Properties predicted by machine learning for known or invented materials

Fm-3m SrF2(110) on P4/nmm SrTiN2(001), fit 2 was studied in ML-r2SCAN+rVV10 with HSE06 band edges, where its band offset CBM(film) − CBM(substrate) equals 1.46 eV.
CaMoO4(112) (I41/a) grown on Si(111) (Fd-3m) was studied in ML-r2SCAN+rVV10 with HSE06 band edges, where its band offset CBM(film) − CBM(substrate) equals -0.36 eV.
TlCl(110) (Pm-3m) grown on AlInAs2(112) (P-4m2) [zincblende (110)] was studied in ML-r2SCAN+rVV10 with HSE06 band edges, where its band offset CBM(film) − CBM(substrate) equals -1.00 eV.
FeF2(001) (P42/mnm) grown on Ag3PO4(110) (P-43n) was studied in ML-r2SCAN+rVV10 with HSE06 band edges, where its band offset CBM(film) − CBM(substrate) equals 2.23 eV.
Within ML-r2SCAN+rVV10 with HSE06 band edges, AlGaAs2(001) (P-4m2) [zincblende (100)] grown on NdN(100) (Fm-3m), coincidence cell 2 (remark: 4f levels left out) is found to have a band offset CBM(film) − CBM(substrate) of 1.71 eV.
Cmcm DyCl3(021) on Cccm SrGa2Te4(010) was studied in ML-r2SCAN+rVV10 with HSE06 band edges (remark: 4f levels left out), where its band offset CBM(film) − CBM(substrate) equals -0.25 eV.
GeO2(110) (P42/mnm) grown on MgTiO3(01-12) (R-3) was studied in ML-r2SCAN+rVV10 with HSE06 band edges, where its band offset CBM(film) − CBM(substrate) equals -1.13 eV.
Within ML-r2SCAN+rVV10 with HSE06 band edges, BN(0001) (P63/mmc) grown on AlInN2(100) (Pmc21) [wurtzite (11-20)] is found to have a band offset CBM(film) − CBM(substrate) of 2.51 eV.
P-3m1 MgCl2(0001) on P21 HfZrO4(001) [ferroelectric hafnia (100)] was studied in ML-r2SCAN+rVV10 with HSE06 band edges, where its band offset CBM(film) − CBM(substrate) equals 0.87 eV.
BaZrN2(001) (P4/nmm) grown on SnSe(100) (Pnma) was studied in ML-r2SCAN+rVV10 with HSE06 band edges, where its band offset CBM(film) − CBM(substrate) equals 0.97 eV.
Within ML-r2SCAN+rVV10 with HSE06 band edges, GaSb(110) (F-43m) grown on BaAu2O4(112) (I41/a) is found to have a band offset CBM(film) − CBM(substrate) of -0.63 eV.
RbTbS2(10-11) (R-3m) grown on TiO2(100) (P42/mnm) was studied in ML-r2SCAN+rVV10 with HSE06 band edges (remark: 4f levels left out), where its band offset CBM(film) − CBM(substrate) equals 1.70 eV.
Zr3GeO8(001) (I-42m) grown on KErTe2(10-14) (R-3m) was studied in ML-r2SCAN+rVV10 with HSE06 band edges (remark: 4f levels left out), where its band offset CBM(film) − CBM(substrate) equals 0.17 eV.
Within ML-r2SCAN+rVV10 with HSE06 band edges, K2MgH4(001) (I4/mmm) grown on Tb2O2Te(103) (I4/mmm) (remark: 4f levels left out) is found to have a band offset CBM(film) − CBM(substrate) of 1.25 eV.
Within ML-r2SCAN+rVV10 with HSE06 band edges, K2MgH4(001) (I4/mmm) grown on MgAl2O4(100) (Fd-3m) is found to have a band offset CBM(film) − CBM(substrate) of -0.36 eV.
Within ML-r2SCAN+rVV10 with HSE06 band edges, AlAs(110) (F-43m) grown on HfSiO4(101) (I41/amd) is found to have a band offset CBM(film) − CBM(substrate) of -2.27 eV.